Estimated by a model fitted to DFT

## monoclinic HfO$_2$, hydrogen–hafnium complex (H$_{i}$–Hf$_{O}$)
ML-estimated HSE results
remark: shallow levels aren't counted
(2-/-) level relative to the valence band maximum: 5.28 eV